Crystal	Symmetry	Method	Cohesive energy per atom [eV per atom]
BeRa3Te2S3	#193	ML-r²SCAN+rVV10	4.26
Cu3Ir	#59	ML-r2SCAN meta-GGA	4.58